IrMnLiH6 (F-43m, no. 216)
functional: ML-r2SCAN meta-GGA
average electron effective mass: 0.78 m0

Cs7AsTe2(151) slab (P2/m, no. 10)
functional: ML-r2SCAN+rVV10
surface formation energy: 0.23 J m-2

CoBi4Se7 (C2/m, no. 12)
functional: ML-HSE06 hybrid DFT
estimated electronic band gap: 1.27 eV

Sc16Ge15MoO56 (C2/m)
functional: ML-r2SCAN meta-GGA
modulus of elasticity in shear: 103 GPa